Surrogate-model predictions

According to surrogate HSE06 hybrid DFT, the As–Lu complex (As_{O}–Lu_{Hf}) in m-HfO₂ has a complex binding energy (Fermi level at the host's own trapped hole's level, energy released on pairing) of 1.36 eV.
According to surrogate HSE06 hybrid DFT, the Mn–Cr complex (Mn_{In}–Crᵢ) in zinc-blende InP [#216] has a complex binding energy (neutral pair from neutral constituents, energy released on pairing) of 1.58 eV.
At the estimated HSE06 hybrid DFT level, the Ga–O complex (Ga_{Si}–Oᵢ) in beta-N₄Si₃ shows a complex binding energy (neutral pair from neutral constituents, energy released on pairing) of 0.49 eV.
According to surrogate HSE06 hybrid DFT, the B–Ga complex (B_{Zr}–Ga_{Zr}) in monoclinic O₂Zr [#14] has a complex binding energy (B_{Zr} (q = -1) + Ga_{Zr} (q = -1) -> (B_{Zr}-Ga_{Zr}) (q = -2), energy released on pairing) of 0.3 eV.
At the estimated HSE06 hybrid DFT level, Cl on O's site next to Fe on Al's site in alpha-Al2O3 [R-3c] (remark: shallow levels aren't counted) shows a (0/+) CTL above the VBM of 3.59 eV.
At the ML-estimated HSE06 hybrid DFT level, the La–Sc complex (La_{In}–Sc_{In}) in c-In₂O₃ shows a complex binding energy (Fermi level in the middle of the gap, energy released on pairing) of 0.1 eV.
At the surrogate HSE06 hybrid DFT level, Be on W's site next to Sn on W's site in 2H-WSe2 [P63/mmc] (remark: shallow levels aren't counted) shows a (3-/2-) CTL above the VBM of 1.39 eV.
According to ML-estimated HSE06 hybrid DFT, P on C's site next to interstitial H in C [Fd-3m] has a complex binding energy (neutral pair from neutral constituents, energy released on pairing) of 2.38 eV.